Neural-network predictions (not calculations).

| Formula | Symmetry | System | Theory | Remark | Result |
|---|---|---|---|---|---|
| junction between Si$_{0.375}$Ge$_{0.5625}$Sn$_{0.0625}$ and Si$_{0.6875}$Ge$_{0.3125}$, strained to Si$_{0.875}$Ge$_{0.125}$ (110) | - | - | ML-HSE06 + spin-orbit coupling | this method failed a lab check | VBO (Si$_{0.375}$Ge$_{0.5625}$Sn$_{0.0625}$ − Si$_{0.6875}$Ge$_{0.3125}$) 0.51 eV |
| body-centered cubic Ta | - | dilute-limit Al incorporation | ML-DFT (r2SCAN) | - | solution enthalpy referenced to the pure solute element -0.41 eV |
| orthorhombic ZrAu$_2$Al$_2$(011) surface | Pbcm | - | ML-DFT (r2SCAN) | - | surface formation energy 1.44 J/m2 |
| orthorhombic Na$_3$Gd$_3$VPo$_6$At$_2$ | Cmcm | T = 300 K | ML-DFT (r2SCAN) | - | isotopically pure lattice thermal conductivity 0.67 W m⁻¹ K⁻¹ |
| Ag (110)/monolayer GaSe junction | - | - | ML-r²SCAN+rVV10 | - | rigid work of separation 0.53 J/m2 |
| monoclinic La$_4$MgTe$_7$ | Cm | - | ML-r²SCAN and r²SCAN+rVV10 | - | total (electronic + ionic) dielectric constant 23.6 |
| junction between Zn$_{0.6875}$Cd$_{0.3125}$S$_{0.8125}$Te$_{0.1875}$ and In$_{0.25}$Al$_{0.5}$Ga$_{0.25}$P, strained to MgS (001) | - | - | ML-HSE06 + spin-orbit coupling | this method failed a lab check | CBO (In$_{0.25}$Al$_{0.5}$Ga$_{0.25}$P − Zn$_{0.6875}$Cd$_{0.3125}$S$_{0.8125}$Te$_{0.1875}$) 0.28 eV |
| tetragonal TiAl (101) on tetragonal Co$_2$B (101) | - | - | ML-r²SCAN+rVV10 | this method failed a lab check | W$_{sep}$ 4.72 J/m2 |
| tetragonal LaBiCu$_2$O$_2$Se$_2$ | P4mm | interstitial H | ML-hybrid DFT (HSE06) | further charges may be stable | (0/+) CTL above the VBM 1.01 eV |
| ZnNiF4 | Cmmm | (100) surface, from the bulk band edges | ML-hybrid DFT (HSE06) | - | valence band maximum below the vacuum level 9.67 eV |
| amorphous As$_{21}$B$_{18}$Te$_{61}$ | - | - | ML-r²SCAN+rVV10 | a learned potential made the glass | Young's modulus E 21.2 GPa |
| amorphous SiO2/HfO2 with an oxide layer of 75% Yb and 25% Al | - | - | ML-DFT (r2SCAN) | a learned potential made the glass; this method failed a lab check; the HfO2 is largely crystalline | threshold voltage shift ΔV$_{th}$ -0.186 V |
| P63/mmc Ti2AlN(0001) on P4/nmm WO3(001) | - | - | ML-r²SCAN+rVV10 with HSE06 band edges | this method failed a lab check | n-SBH -1.01 eV |
| NaTlBi2 | P4/mmm | (001) surface | ML-DFT (r2SCAN) | - | electron work function 3.36 eV |
| MoSi$_2$ (110)/monolayer GaS junction | - | - | ML-r²SCAN+rVV10 with HSE06 band edges | this method failed a lab check | n-SBH 0.54 eV |
| trigonal Er$_3$CS$_2$ | P$\bar{3}$m1 | - | ML-DFT (r2SCAN) | - | ρ(300 K) 19.5 μΩ-cm |